Machine-learning estimates, not calculations

Q: What does ML-predicted DFT-HSE06 give for the Ga–In complex (Ga_{Al}–In_{Al}) in θ-aluminum oxide (C2/m) (remark: shallow levels aren't counted)?
A: The E(0/1+) - E_VBM is 0.04 eV.

Q: What does ML-DFT-HSE06 give for K on Hf's site next to interstitial Li in HfZrO4 (Pc) (an ordered alloy) (remark: shallow levels aren't counted)?
A: The E(2-/0) - E_VBM is 1.59 eV.

Task: estimate the ML-predicted DFT-HSE06 result for the Ca–Be complex (Ca_{Sc}–Be_{i}) in cubic scandia (Ia-3).
Answer: binding energy of the complex (energy released on pairing) for (Ca_{Sc}–Be_{i}) (q = +1) from Ca_{Sc} (q = -1) + Be_{i} (q = +2) 0.79 eV

Task: estimate the ML-estimated DFT-HSE06 result for the Y–Li complex (Y_{Mg}–Li_{i}) in magnesia (Fm-3m) (remark: shallow levels aren't counted).
Answer: E(1+/2+) - E_VBM 5.89 eV

Task: estimate the ML-DFT-HSE06 result for the Na–P complex (Na_{Si}–P_{O}) in quartz (silicon dioxide) (P3221).
Answer: binding energy of the complex (energy released on pairing) for (Na_{Si}–P_{O}) (q = +2) from Na_{Si} (q = +1) + P_{O} (q = +1) 7.77 eV

Task: estimate the surrogate DFT-HSE06 result for the Be–In complex (Be_{Si}–In_{Si}) in 4H-silicon carbide (P63mc).
Answer: binding energy of the complex (energy released on pairing) for Fermi energy at the valence band edge 0.64 eV

Task: estimate the estimated DFT-HSE06 result for the In–Zn complex (In_{Al}–Zn_{Al}) in w-aluminum nitride (remark: shallow levels aren't counted).
Answer: E(0/1+) - E_VBM 0.11 eV

Task: estimate the ML-DFT-HSE06 result for an interstitial C atom complexed with an interstitial vanadium atom in α-gallium(III) nitride (remark: shallow levels aren't counted).
Answer: E(0/1+) - E_VBM 2.8 eV

Q: What does ML-predicted DFT-HSE06 give for Ga on Te's site next to interstitial F in zinc-blende CdTe (F-43m)?
A: The binding energy of the complex (energy released on pairing) for (Ga_{Te}–F_{i}) (q = +2) from Ga_{Te} (q = +1) + F_{i} (q = +1) is 1.1 eV.

Task: estimate the surrogate DFT-HSE06 result for Mg on Ti's site next to Sn on Ti's site in rutile TiO2 (P42/mnm) (remark: shallow levels aren't counted).
Answer: E(2-/0) - E_VBM 0.47 eV

Q: What does estimated DFT-HSE06 give for the vacancy–Fe complex (V_{O}–Fe_{i}) in hexagonal lanthana (P-3m1)?
A: The binding energy of the complex (energy released on pairing) for (V_{O}–Fe_{i}) (q = 0) from V_{O} (q = 0) + Fe_{i} (q = 0) is 0.55 eV.

Q: What does estimated DFT-HSE06 give for the As–Co complex (As_{O}–Co_{i}) in bixbyite indium(III) oxide?
A: The binding energy of the complex (energy released on pairing) for (As_{O}–Co_{i}) (q = 0) from As_{O} (q = -1) + Co_{i} (q = +1) is 0.75 eV.

Q: What does ML-predicted DFT-HSE06 give for Cd on Hf's site next to interstitial Mn in HfO2 (Pca21) (remark: shallow levels aren't counted)?
A: The E(5-/4-) - E_VBM is 5.97 eV.

Task: estimate the ML-DFT-HSE06 result for B on In's site next to Na on In's site in zinc-blende InP (F-43m).
Answer: binding energy of the complex (energy released on pairing) for Fermi energy at mid-gap 0.2 eV

Task: estimate the estimated DFT-HSE06 result for the Cr–Na complex (Cr_{i}–Na_{i}) in alpha-beryllia.
Answer: binding energy of the complex (energy released on pairing) for (Cr_{i}–Na_{i}) (q = +1) from Cr_{i} (q = 0) + Na_{i} (q = +1) 0.52 eV

Task: estimate the surrogate DFT-r2SCAN result for W_{i} diffusion in zinc-blende ZnTe (doubly positive).
Answer: migration barrier 1.18 eV

Q: What does ML-estimated DFT-HSE06 give for the Mo–Ni complex (Mo_{W}–Ni_{i}) in 2H-tungsten disulphide (P63/mmc)?
A: The binding energy of the complex (energy released on pairing) for (Mo_{W}–Ni_{i}) (q = +1) from Mo_{W} (q = 0) + Ni_{i} (q = +1) is -0.08 eV.

Q: What does surrogate DFT-r2SCAN give for Sn_{i} diffusion in garnet Y3Al5O12 (net charge 0)?
A: The migration barrier is 0.61 eV.

Task: estimate the ML-predicted DFT-HSE06 result for the Cu–vacancy complex (Cu_{Si}–V_{Zr}) in zirconium orthosilicate (I41/amd).
Answer: binding energy of the complex (energy released on pairing) for neutral pair from neutral constituents 1.76 eV

Q: What does ML-DFT-HSE06 give for Be on B's site next to Cu on B's site in h-BN (P63/mmc) (remark: shallow levels aren't counted)?
A: The E(1-/0) - E_VBM is 1.37 eV.

Q: What does surrogate DFT-HSE06 give for the Ge–N complex (Ge_{Ga}–N_{O}) in IGZO (P2/m) (an ordered alloy) (remark: shallow levels aren't counted)?
A: The E(5+/6+) - E_VBM is 0.03 eV.

Task: estimate the surrogate DFT-HSE06 result for a gallium divacancy (V_{Ga}–V_{Ga}) in CuAu-type In0.5Ga0.5As (an ordered alloy).
Answer: binding energy of the complex (energy released on pairing) for (V_{Ga}–V_{Ga}) (q = -1) from V_{Ga} (q = -1) + V_{Ga} (q = -1) + h⁺ 0.79 eV

Q: What does ML-estimated DFT-HSE06 give for the Lu–Cl complex (Lu_{Ga}–Cl_{i}) in zinc-blende gallium(III) arsenide (F-43m) (remark: shallow levels aren't counted)?
A: The E(1-/1+) - E_VBM is 0.71 eV.

Q: What does surrogate DFT-HSE06 give for the S–Sc complex (S_{O}–Sc_{Zr}) in m-zirconium dioxide (remark: shallow levels aren't counted)?
A: The E(1+/3+) - E_VBM is 1.69 eV.